Approximate values from a learned model (not first-principles results).

## cesium chromium plutonium sulfide (CsCrPuS₃) (space group #143)
ML-r2SCAN+rVV10 results
largest atomic moment: 4 μB

## Br3 Cl3 Mn2 (space group #194)
ML-r2SCAN+U results
largest atomic moment: 4 μB